# Estimates from a network trained on simulations for possibly hypothetical materials (not first-principles results)

ML-r2SCAN+rVV10 run on In3SbS2 (space group Cmc21) finished: hole effective mass m_p* = 0.74 m0
ML-r²SCAN run on zirconium (Zr) (space group P63/mmc), dilute La solute finished: enthalpy of dissolution of the solute from its elemental form = 0.73 eV